Values estimated by a neural network for possibly hypothetical materials (not calculations):

## Ni₃Tc/amorphous ZrO₂ stack
ML-r²SCAN results
remark: a learned potential made the glass
unrelaxed work of separation: 2.0 J m-2